A fitted model's guesses for materials that may not exist.

ML-r2SCAN+rVV10 gives a bilayer of CrOI (remark: this method failed a lab check) a work of separation of 0.27 J/m².